# Properties predicted by machine learning (not calculations)

When K2SI2 (space group P-3m1) is calculated with ML-HSE06, the estimated band-gap energy is 3.39 eV.